amorphous WAlHf (atomic ratio W:Al:Hf = 79:11:10) / ML-r2SCAN (remark: a learned potential made the glass) / mass density: 16.2 g/cc
Pmmn RuB2(100) on Pm-3m NdHg(111) / ML-r2SCAN+rVV10 (remark: this method failed a lab check) / work of separation (WoS): 2.8 J m⁻²
AgF₃As₂Te₂ (space group P-4m2, #115), Ag hopping between interstitial positions, ion charge: 1, path: the easiest / ML-HSE06 on a learned potential's paths / diffusion barrier: 0.1 eV
melt-quenched amorphous aluminum silicon zirconium oxide (Al₀.₄₆Si₀.₃₃Zr₀.₂₁O₁.₇₇) / ML-r2SCAN with HSE06's shift (remark: a learned potential made the glass; this method failed a lab check) / estimated Tauc gap energy ET: 5.7 eV